# Predictions of a model fitted to DFT for possibly hypothetical materials (not calculations)

Calculations on crystalline TaTi on an amorphous Al2O3 substrate with ML-r²SCAN (remark: a learned potential made the glass; this method failed a lab check) yield an effective metal work function of 3.81 eV.
Calculations on orthorhombic Ag3Sn(001) on top of rhombohedral InGaZnO4(11-20) with ML-r2SCAN+rVV10 with HSE06 band edges (remark: this method failed a lab check) yield a Schottky barrier height for electrons of 0.30 eV.
With ML-r2SCAN+rVV10, we obtain for amorphous Hf76Ni24 oxide (remark: a learned potential made the glass) an elastic modulus of 144 GPa.
Calculations on tetragonal Cu2ZnSnSe4(100) on spinel ZnAl2S4(111) with ML-r2SCAN+rVV10 with HSE06 band edges yield a ΔEv (Cu2ZnSnSe4 relative to ZnAl2S4) of 1.01 eV.
With ML-r²SCAN, we obtain for BiRe on an amorphous HfSiO4 substrate, interfacial oxygen 7 nm⁻² (remark: a learned potential made the glass) an unrelaxed work of adhesion of 1.18 J m⁻².
Calculations on Ga6InZn4Al3Mg18 (space group P-4m2) with ML-r²SCAN yield an estimated band gap of 0.00 eV.
Calculations on a (10-1)-oriented Sn5FeAu3 surface (space group C2/m) with ML-r²SCAN yield a work function Φ of 4.34 eV.
With ML-r2SCAN+U, we obtain for a (001)-oriented CrLiF6 surface (space group Pnma) (from the bulk band edges) an ionization potential of 9.26 eV.
Calculations on a film of body-centered tetragonal In(101) on monoclinic Nb6C5(021) with ML-r2SCAN+rVV10 (remark: this method failed a lab check) yield an ideal work of separation (W_sep) of 2.29 J m⁻².
Calculations on a (100)-oriented LiBC surface (space group I4_1md) with ML-r²SCAN yield a surface energy γ of 1.17 J m⁻².
With ML-r2SCAN+rVV10, we obtain for a (001)-oriented GaPoCl surface (space group Pbca) an ionization potential of 6.52 eV.
Calculations on Ni4Ta2Ca (space group I4/mmm) with ML-r²SCAN yield a mean linear CTE at 300 K of 9.8 ppm/K.
With ML-r²SCAN, we obtain for amorphous 75SiO2-25MgO (mol%) (remark: a learned potential made the glass) an energy of formation of -2.91 eV per atom.
With ML-r2SCAN+rVV10, we obtain for Bi17Sc6GdTe24Se12 (space group Pm) an estimated band gap of 0.92 eV.
With ML-r2SCAN and HSE06, we obtain for InPtNd3S7 (space group P6_3) a static dielectric constant ε0 of 16.5.
With ML-r²SCAN, we obtain for CsYC2O6 (space group C2/c) a hole effective mass of 4.4 mₑ.
With ML-r²SCAN, we obtain for Cr6Se5Sb (space group P-3m1) a plasma frequency ωp of 2.34 eV.
Calculations on a (110)-oriented GaFe7 surface (space group I4/mmm) with ML-r²SCAN yield a work function Φ of 4.30 eV.
With ML-r²SCAN, we obtain for Bi2BaSe4 (space group Imma) a hole effective mass of 0.70 mₑ.
Calculations on Al8Ga4Si2GeRh3 (space group I4_1/amd) with ML-r²SCAN yield a heat of formation of -0.40 eV per atom.
Calculations on Nb3IrGa2O12 (space group P2_1/c) with ML-r²SCAN yield a shear modulus of 97 GPa.
Calculations on Al3NiLa (space group I4mm) with ML-r²SCAN yield a shear modulus of 52 GPa.
Calculations on amorphous 36.4ZrO2-36.4GeO2-20.3TiO2-7La2O3 (mol%) with ML-r2SCAN+rVV10 (remark: a learned potential made the glass) yield an elastic modulus of 98 GPa.
Calculations on 1L-ZrSe2 in contact with In(101) with ML-r2SCAN+rVV10 yield a rigid work of separation of 0.55 J m⁻².
Calculations on the ZrNi2Ga/InAlAs2(001) interface with ML-r²SCAN yield an interface energy E_int of 0.30 J m⁻².
Calculations on ScAlB2O6 (space group R-3) with ML-r²SCAN yield a static dielectric constant ε0 of 10.4.
With ML-r2SCAN+rVV10, we obtain for amorphous 67.5SiO2-17.9K2O-9.3Y2O3-5.3P2O5 (mol%) (remark: a learned potential made the glass) a density ρ of 2.75 g/cc.
Calculations on Cmcm Ta3N5(110) on I213 Hg3S2Cl2(100) with ML-r2SCAN+rVV10 (remark: this method failed a lab check) yield an ideal work of separation (W_sep) of 1.00 J m⁻².
Calculations on a (100)-oriented CdSbP surface (space group Pna2_1) with ML-r2SCAN+rVV10 yield an ionization potential of 4.71 eV.
With ML-r²SCAN, we obtain for HfSb on an amorphous ZrO2 substrate, interfacial oxygen 2 nm⁻² (remark: a learned potential made the glass; this method failed a lab check) an effective metal work function of 3.65 eV.
With ML-r2SCAN+rVV10, we obtain for the Fe(110)/Ta-terminated Ta2N(0001) interface (remark: this method failed a lab check) a separation work of 5.54 J m⁻².
Calculations on YSrBa2O4 (space group P2/m) with ML-r²SCAN yield an estimated band gap of 0.00 eV.